Rough figures, taken from calculations and perturbed at random

Crystal, Symmetry, Case, Functional, Remark, Result
HfO2, Pca21, V_Hf-V_O pair, approximate HSE06, v_Hf–v_O(-4) may not be converged; v_Hf(-4) may not be converged; v_Hf can rearrange into a lower defect, binding energy (positive if they attract) (v_Hf(-4) + v_O(0) → v_Hf–v_O(-4)) 0.56 eV
monoclinic ZrO2, -, Mg_Zr-H_i pair, approximate HSE06, -, binding energy (positive if they attract) (between neutral defects) 4.13 eV
WSe2, P63/mmc, "interstitial H atoms carrying total charge +1, bulk 2H", approximate r2SCAN, -, hopping barrier for long-range diffusion (within the (0 0 1) plane) 1.43 eV
orthorhombic Si2N2O, -, C_N substitutional defect and N on the O sublattice on neighbouring sites, approximate HSE06, -, pair binding energy (C_N(0) + N_O(0) → C_N–N_O(0)) 0.33 eV
LiTaO3, R3c, "Ti migration by the interstitial mechanism, rhombohedral, charge +4", approximate HSE06, -, activation energy for migration (in all three dimensions) 2.92 eV
"hafnon, HfSiO4", -, oxygen vacancy next to a missing silicon atom, approximate HSE06, v_O–v_Si can rearrange into a lower defect; v_Si(-4) may not be converged; v_Si can rearrange into a lower defect, pair binding energy (v_O(+2) + v_Si(-4) → v_O–v_Si(-2)) 5.97 eV
wurtzite AlN, -, Si_Al-V_N complex, approximate HSE06, -, binding energy (attraction positive) for Si_Al(+1) + v_N(-1) → Si_Al–v_N(0) 0.94 eV
2H-WS2, P63/mmc, Mo_W substitution next to interstitial hydrogen, approximate HSE06, -, binding energy for Mo_W(0) + H_i(+1) → Mo_W–H_i(+1) 0.09 eV
zinc-blende BAs, -, As_B-V_B pair, approximate HSE06, -, E(+1/0) − E_VBM 0.51 eV
diamond-cubic Ge, -, 1NN complex of Sb occupying one Ge site with the Sb_Ge substitutional defect, approximate HSE06, -, binding energy associated with Sb_Ge(+1) + Sb_Ge(+1) + 2 e⁻ → Sb_Ge–Sb_Ge(0) -0.57 eV
rutile SnO2, -, interstitial hydrogen beside fluorine replacing an oxygen atom, approximate HSE06, -, neutral complex dissociation energy -0.2 eV
"zircon, ZrSiO4", -, fluorine at an oxygen site beside aluminum substituting for silicon, approximate HSE06, -, transition level above valence band (0/-1) 6.75 eV